ML-RPBE predicts that the (101) surface of CeRhIn (Pnma) has an energy of adsorption of CO (GGA-RPBE) of -1.44 eV.
ML-RPBE gives the (107) surface of Mn2CoGa (Immm) a H adsorption energy (RPBE) of -0.62 eV.
ML-RPBE predicts that a Ga1 Ge1 Mn2(110) slab (#225) has a C adsorption energy (RPBE) of 2.63 eV.
ML-r2SCAN meta-GGA gives a Ba1 N1 Sc2(151) slab (#36) a hydrogen adsorption energy calculated with the r²SCAN functional of -1.09 eV.